Estimates, from a fitted model

Columns: ML-estimated Debye temperature θ_D [kelvin]; ML-estimated melting point T_m [K]; ML-estimated energy of formation [eV/atom]; ML-estimated maximum zone-centre phonon frequency [cm-1]
BaMnPO4F, 390, 1493, -3.0, 1095
FeMn₂P, 460, 1487, -0.43, 389
ZrN₂, 710, 2386, -1.3, 883
InSnSe₃, 170, 963, -0.50, 241
Pm-3m WO2.82F0.18, 390, 1601, -2.2, 1049
Gd2Ag3Zn, 190, 1145, -0.29, 165
Ba₀.₃Eu₀.₇Fe₂As₂, 270, 1487, -0.65, 284
Y₃Ge₈, 350, 1280, -0.57, 236